Within ML-r²SCAN+rVV10, a-Te-Sb-Ga (22 at.% Sb and 14 at.% Ga, balance Te) (remark: a learned potential made the glass) is found to have a modulus of elasticity in tension of 22.1 GPa.

amorphous Ni67P33 was studied in ML-r2SCAN (remark: a learned potential made the glass; the modulus is about 15% above a fully relaxed glass's), where its modulus of elasticity in tension equals 124 GPa.

a-SiAlON (23.3 at.% Si, 19 at.% Al, 23.1 at.% O and 34.6 at.% N) was studied in ML-r²SCAN+rVV10 (remark: a learned potential made the glass), where its modulus of elasticity in tension equals 196 GPa.

Within ML-r2SCAN, amorphous Co-Nb-Si alloy (23 at.% Nb and 21 at.% Si, balance Co) (remark: a learned potential made the glass; the modulus is about 15% above a fully relaxed glass's) is found to have a modulus of elasticity in tension of 182 GPa.

amorphous Mg45Mo39W16 was studied in ML-r2SCAN (remark: a learned potential made the glass; the modulus is about 15% above a fully relaxed glass's), where its modulus of elasticity in tension equals 90 GPa.

amorphous Rb60Nb27C7N6 at 1.738 g/cm³ was studied in ML-r²SCAN+rVV10 (remark: a learned potential made the glass), where its modulus of elasticity in tension equals 17.1 GPa.

amorphous Bi45La37W12Sn6 oxide was studied in ML-r²SCAN+rVV10 (remark: a learned potential made the glass), where its modulus of elasticity in tension equals 53 GPa.

Within ML-r²SCAN+rVV10, a-Se-Te-Sb-Ag (18 at.% Te, 16 at.% Sb and 4 at.% Ag, balance Se) (remark: a learned potential made the glass) is found to have a modulus of elasticity in tension of 19.1 GPa.

amorphous W86Mo14 oxynitride with 18% N was studied in ML-r²SCAN+rVV10 (remark: a learned potential made the glass), where its modulus of elasticity in tension equals 59 GPa.

amorphous Zr55Si19Se26 was studied in ML-r²SCAN+rVV10 (remark: a learned potential made the glass), where its modulus of elasticity in tension equals 104 GPa.

Within ML-r²SCAN+rVV10, a-Te-Se-Ge (38 at.% Se and 17 at.% Ge, balance Te) (remark: a learned potential made the glass) is found to have a modulus of elasticity in tension of 16.6 GPa.

amorphous Si59Al30B11 oxynitride with 14% N was studied in ML-r²SCAN+rVV10 (remark: a learned potential made the glass), where its modulus of elasticity in tension equals 94 GPa.

amorphous W53Zr35Bi12 oxide was studied in ML-r²SCAN+rVV10 (remark: a learned potential made the glass), where its modulus of elasticity in tension equals 53 GPa.

Within ML-r²SCAN+rVV10, a-SiCaWON (25.9 at.% Si, 5.4 at.% Ca, 4.7 at.% W, 49.3 at.% O and 14.7 at.% N) (remark: a learned potential made the glass) is found to have a modulus of elasticity in tension of 88 GPa.

a-Ti-N (22 at.% N, balance Ti, mass density 2.123 g cm⁻³) was studied in ML-r²SCAN+rVV10 (remark: a learned potential made the glass), where its modulus of elasticity in tension equals 144 GPa.

amorphous yttrium barium silicon oxide (Ba/(Y+Ba+Si) = 0.18, Si/(Y+Ba+Si) = 0.16) was studied in ML-r²SCAN+rVV10 (remark: a learned potential made the glass), where its modulus of elasticity in tension equals 84 GPa.

Within ML-r²SCAN+rVV10, amorphous Al51Ga33Nb16 oxide (remark: a learned potential made the glass) is found to have a modulus of elasticity in tension of 125 GPa.

amorphous Ge76Sn13Nb11 oxide was studied in ML-r²SCAN+rVV10 (remark: a learned potential made the glass), where its modulus of elasticity in tension equals 50.8 GPa.

Within ML-r²SCAN+rVV10, amorphous Hf64Al23Si13 oxide (remark: a learned potential made the glass) is found to have a modulus of elasticity in tension of 139 GPa.

amorphous Si44Ca31Ta25 oxide was studied in ML-r²SCAN+rVV10 (remark: a learned potential made the glass), where its modulus of elasticity in tension equals 72 GPa.

amorphous Co-Ni-B alloy (33 at.% Ni and 16 at.% B, balance Co) was studied in ML-r2SCAN (remark: a learned potential made the glass; the modulus is about 15% above a fully relaxed glass's), where its modulus of elasticity in tension equals 151 GPa.

Within ML-r²SCAN+rVV10, a-HfLaON (21.8 at.% Hf, 16.4 at.% La, 48.8 at.% O and 13 at.% N) (remark: a learned potential made the glass) is found to have a modulus of elasticity in tension of 109 GPa.

a-Si-S-Se (33 at.% S and 30 at.% Se, balance Si) was studied in ML-r²SCAN+rVV10 (remark: a learned potential made the glass), where its modulus of elasticity in tension equals 14.9 GPa.

a-C-Ta (44 at.% Ta, balance C, mass density 2.506 g cm⁻³) was studied in ML-r²SCAN+rVV10 (remark: a learned potential made the glass), where its modulus of elasticity in tension equals 274 GPa.

amorphous Si34Ge12Se46S8 was studied in ML-r²SCAN+rVV10 (remark: a learned potential made the glass), where its modulus of elasticity in tension equals 24.5 GPa.

a-Pb-S-P-In (25 at.% S, 17 at.% P and 5 at.% In, balance Pb) was studied in ML-r²SCAN+rVV10 (remark: a learned potential made the glass), where its modulus of elasticity in tension equals 28.4 GPa.

Within ML-r²SCAN+rVV10, a-BSiON (24.3 at.% B, 18.3 at.% Si, 25.8 at.% O and 31.5 at.% N) (remark: a learned potential made the glass) is found to have a modulus of elasticity in tension of 109 GPa.

Within ML-r²SCAN+rVV10, amorphous lanthanum zirconium silicon oxide (La$_{0.88}$Zr$_{0.06}$Si$_{0.06}$O$_{1.56}$) (remark: a learned potential made the glass) is found to have a modulus of elasticity in tension of 80 GPa.

Within ML-r²SCAN+rVV10, amorphous boron silicon aluminum oxide (Si/(B+Si+Al) = 0.39, Al/(B+Si+Al) = 0.15) (remark: a learned potential made the glass) is found to have a modulus of elasticity in tension of 46.4 GPa.

Within ML-r²SCAN+rVV10, a-Te-Ge-As-Si (22 at.% Ge, 8 at.% As and 8 at.% Si, balance Te) (remark: a learned potential made the glass) is found to have a modulus of elasticity in tension of 20.6 GPa.

amorphous Zr-Al alloy (32 at.% Al, balance Zr) was studied in ML-r2SCAN (remark: a learned potential made the glass; the modulus is about 15% above a fully relaxed glass's), where its modulus of elasticity in tension equals 96 GPa.

amorphous aluminum magnesium hafnium oxide (Mg/(Al+Mg+Hf) = 0.28, Hf/(Al+Mg+Hf) = 0.2) was studied in ML-r²SCAN+rVV10 (remark: a learned potential made the glass), where its modulus of elasticity in tension equals 143 GPa.